ML-HSE06 + spin-orbit coupling gives the Zn0.25Mg0.75S0.5Se0.5/In0.3125Ga0.6875As0.0625Sb0.9375 heterojunction, coherently strained to (110)-oriented InAs (remark: this method failed a lab check) a ΔE_c (In0.3125Ga0.6875As0.0625Sb0.9375 relative to Zn0.25Mg0.75S0.5Se0.5) of -0.03 eV. ML-r2SCAN+rVV10 predicts that Pt5SbSe2 (I4/mmm) has a heat of formation of -0.26 eV/atom. ML-r2SCAN+rVV10 gives caesium tetrachloromercurate (Pnma) an electron band mass of 0.68 m0. ML-r2SCAN+rVV10 gives Tl2ThO3 (C2/m) a predicted band gap E_g of 2.16 eV. ML-r²SCAN predicts that Sr4Y2Si9Ni9 (P-62m) has an unscreened plasma frequency of 3.52 eV. ML-r2SCAN+rVV10 gives C6H4F2N2O (C2/c) a predicted band gap E_g of 3.33 eV. ML-r2SCAN with HSE06 band edges gives v_N in C4H14Ga2N2Se5 (C2/c) (remark: further charges may be stable) a (0/−1) defect level above the top of the valence band of 1.81 eV. ML-r2SCAN+rVV10 gives Fd-3m C(100) on C2/m CuAl(001) (remark: this method failed a lab check) an ideal work of separation of 4.10 J/m². ML-r2SCAN+rVV10 predicts that Zn2MgSi5As10P6 (C2/c) has an electron band mass of 0.50 m0. ML-r2SCAN+rVV10 with HSE06 band edges gives a Rh(001)/MgSiN2(010) stack a Φ_Bn of 3.24 eV. ML-r²SCAN gives Ga16PdCa7Te16Se16 (10-1) (P2) a surface energy σ of 0.31 J/m². ML-r2SCAN+rVV10 gives amorphous Fe73Si22H5 at 2.493 g/cm³ (remark: a learned potential made the glass) an energy of formation from the elements of 0.12 eV/atom.